# ML estimates for real and hypothetical materials

monoclinic Ag2 Ge1 Hg1 Se1 Te3 in Cm, No. 8; ML-GW (G0W0@HSE06); estimated band gap: 0.6 eV
tetragonal As2 Cu1 In3 Te2 in P-4m2, No. 115; ML-r2SCAN+rVV10; bulk modulus: 56 GPa
orthorhombic Cu2 O3 Sn1 in Cmc2_1, No. 36; ML-DFT-r2SCAN; formation energy: -0.9 eV per atom
rhombohedral Br8 Ga2 K1 Na1 in R-3, No. 148, (0001) surface plane; ML-r2SCAN+rVV10; surface energy: 0.1 J/m²
monoclinic Ac3 O8 Zn1 in Cm, No. 8; ML-DFT-HSE06; electronic permittivity: 3.8
CrPt deposited on ZrO2; ML-DFT-r2SCAN (remark: a learned potential made the glass); unrelaxed work of separation: 2.7 J/m²
triclinic Co7 Fe1 O48 Sr16 Ta8 in P-1, No. 2; ML-DFT-HSE06; estimated band gap: 3.2 eV
W(110) on BeO(11−20) (wurtzite structure); ML-r2SCAN+rVV10 with HSE06 band edges; electron barrier: 5.0 eV